Estimated by a model fitted to DFT

Within ML-r²SCAN+rVV10, Fd-3m Pd13Te3(100) on Pnma TiB(001) is found to have a work of separation of 4.45 J/m². Within ML-r²SCAN+rVV10, fcc Cu(111) deposited on orthorhombic Cs₂P₃(100) (remark: this method failed a lab check: work of separation) is found to have a work of separation of 0.91 J/m². Within ML-r²SCAN+rVV10, trigonal Sc₂C(0001) deposited on orthorhombic SrHfO₃(010) (remark: this method failed a lab check: work of separation) is found to have a work of separation of 1.68 J/m². Within ML-r²SCAN+rVV10, A15 Nb₃Au(100) deposited on tetragonal K₂PdCl₄(001) (remark: this method failed a lab check: work of separation) is found to have a work of separation of 2.13 J/m².